Rough figures, taken from calculations and perturbed at random

Crystal; Symmetry; System; Method; Remark; Result
Si; Fd-3m; Sb migration by the vacancy mechanism, diamond-cubic, on Si's site, paired with a vacancy of Si, charge -1; approximate r²SCAN; -; three-dimensional migration energy 0.83 eV
wurtzite AlN; P63mc; vacancy of Al next to a vacancy of N; approximate HSE06; v_Al can rearrange into a lower defect; binding energy E_b ((V_Al-V_N)[2-] from V_Al[3-] + V_N[+], positive = bound) 3.35 eV
Mo; -; V_Mo-mediated Ta_Mo diffusion; approximate r²SCAN; -; three-dimensional migration energy 1.32 eV
InP; -; V_In-mediated Sn_In diffusion, q = -2; approximate r²SCAN; -; three-dimensional migration energy 1.87 eV
monoclinic HfO2; P21/c; interstitial H; approximate HSE06; -; (+/-) thermodynamic transition level above the valence band edge 4.1 eV
m-ZrO2; -; Nb_Zr–O_i complex; approximate HSE06; -; binding energy E_b ((Nb_Zr-O_i)[-] from Nb_Zr[+] + O_i[2-], positive = bound) 0.93 eV
C-type Sc2O3; -; Al_Sc–H_i complex; approximate HSE06; -; binding energy E_b (neutral defects, positive = bound) 0.13 eV
h-BN; P63/mmc; Mg on B's site next to a vacancy of B; approximate HSE06; "Mg_B–v_B(-1) has rearranged away from the named sites; Mg_B–v_B can rearrange into a lower defect; v_B can rearrange into a lower defect"; binding energy E_b ((Mg_B-V_B)[-] from Mg_B[0] + V_B[-], positive = bound) 2.58 eV
hexagonal La2O3; P-3m1, No. 164; Al_La–Sr_La complex; approximate HSE06; -; binding energy E_b ((Al_La-Sr_La)[0] from Al_La[+] + Sr_La[-], positive = bound) 0.22 eV
α-quartz SiO2; P3221, No. 154; N_O–S_O complex; approximate HSE06; the host may rearrange around N_O–S_O(+2); binding energy E_b ((N_O-S_O)[2+] from N_O[+] + S_O[+], positive = bound) 1.35 eV
CoSi2; Fm-3m; Zr migration by the vacancy mechanism, fluorite-type, on Co's site, paired with a vacancy of Co; approximate r²SCAN; -; three-dimensional migration energy 2.95 eV
4H-SiC; -; F_C–V_Si complex; approximate HSE06; v_Si can rearrange into a lower defect; binding energy E_b ((F_C-V_Si)[0] from F_C[+] + V_Si[-], positive = bound) 4.52 eV
NiSi; Pnma; P migration by the vacancy mechanism, orthorhombic, on Si's site, paired with a vacancy of Si; approximate r²SCAN; -; energy barrier for migration in at least the [0 1 0] direction 1.42 eV
C; Fd-3m, No. 227; V_C-mediated S_C diffusion, diamond-cubic, q = 0; approximate HSE06; The program warned of excitonic_instability at the lowest form or on the highest hop, so an electronic state may not be the lowest; three-dimensional migration energy 7.71 eV
β-Ga2O3; C2/m, No. 12; N_O–V_Ga complex; approximate HSE06; "N_O–v_Ga(-4) may not be converged; N_O–v_Ga can rearrange into a lower defect; v_Ga can rearrange into a lower defect"; binding energy E_b ((N_O-V_Ga)[4-] from N_O[-] + V_Ga[3-], positive = bound) -1.35 eV
molybdenite (MoS2); P63/mmc, No. 194; Nb_Mo–V_Mo complex; approximate HSE06; -; binding energy E_b ((Nb_Mo-V_Mo)[2-] from Nb_Mo[-] + V_Mo[-], positive = bound) -0.22 eV
GaAs; -; Mg_Ga–O_As complex; approximate HSE06; -; (0/-) thermodynamic transition level above the valence band edge 1.24 eV
CuAu-I ordered InGaAs2; P-4m2; Te on As's site next to a vacancy of In, an ordered alloy; approximate HSE06; v_In can rearrange into a lower defect; binding energy E_b (Fermi level in the middle of the gap, positive = bound) 1.14 eV
c-In2O3; -; Zn_In–F_i complex; approximate HSE06; "Zn_In–F_i(+1) can rearrange into a lower defect; Zn_In–F_i(0) can rearrange into a lower defect; the host may rearrange around Zn_In–F_i(0); Zn_In–F_i can rearrange into a lower defect"; (+/0) thermodynamic transition level above the valence band edge 0.48 eV
corundum (Al2O3); -; V_O–H_i complex; approximate HSE06; the atom fills the vacancy; binding energy E_b ((V_O-H_i)[+] from V_O[0] + H_i[+], positive = bound) 3.77 eV
HfZrO4; Pc; La on Zr's site next to N on O's site, an ordered alloy; approximate HSE06; -; (0/2-) thermodynamic transition level above the valence band edge 2.29 eV
wurtzite BeO; -; V_Be–H_i complex; approximate HSE06; -; binding energy E_b ((V_Be-H_i)[-] from V_Be[2-] + H_i[+], positive = bound) 3.94 eV
GaN; -; Si_Ga–V_N complex; approximate HSE06; -; binding energy E_b (neutral defects, positive = bound) -0.37 eV
rutile GeO2; P42/mnm, No. 136; Sb_Ge–V_O complex; approximate HSE06; -; (3+/+) thermodynamic transition level above the valence band edge 1.12 eV
MgO; -; Ga_Mg–Sc_Mg complex; approximate HSE06; -; binding energy E_b ((Ga_Mg-Sc_Mg)[0] from Ga_Mg[-] + Sc_Mg[+], positive = bound) 0.84 eV
CaF2; Fm-3m; O on F's site next to a vacancy of Ca; approximate HSE06; "O_F–v_Ca(-3) may not be converged; O_F–v_Ca can rearrange into a lower defect"; (2-/3-) thermodynamic transition level above the valence band edge 6.69 eV
HfSiO4; I41/amd; B on Si's site next to Si on Hf's site; approximate HSE06; -; (0/-) thermodynamic transition level below the conduction band edge 5.8 eV
cuprite (Cu2O); -; Cl_O–N_O complex; approximate HSE06; Cl_O–N_O can rearrange into a lower defect; binding energy E_b (neutral defects, positive = bound) 2.61 eV
ZnS; F-43m, No. 216; Ga diffusing interstitially, zinc-blende, q = +1; approximate HSE06; -; three-dimensional migration energy 0.66 eV
Ti; P63/mmc, No. 194; V_Ti-mediated Au_Ti diffusion, hcp; approximate r²SCAN; -; E_m in the (0 0 1) plane 1.34 eV
zircon (ZrSiO4); -; P_Si–P_Si complex; approximate HSE06; -; binding energy E_b ((P_Si-P_Si)[2+] from P_Si[+] + P_Si[+], positive = bound) -0.46 eV
SiGe; F-43m; H migration by the interstitial mechanism, ordered zinc-blende, charge +1; approximate HSE06; -; three-dimensional migration energy 0.99 eV